Estimated by a model fitted to DFT

* Fm-3m Rh(111) on R-3m RbLuS2(10-14): ML-r2SCAN+rVV10 (remark: this method failed a lab check: work of separation) work of separation (WoS) 1.35 J m-2
* R3m MoS2(0001) on P-43m Cu3TaS4(110): ML-r2SCAN+rVV10 work of separation (WoS) 0.39 J m-2
* cubic V3Si(100) deposited on cubic Nb3Al2C(100): ML-r2SCAN+rVV10 work of separation (WoS) 4.17 J m-2
* Pm-3m TiRu(100) on P42/nmc HfO2(101): ML-r2SCAN+rVV10 (remark: this method failed a lab check: work of separation) work of separation (WoS) 2.7 J m-2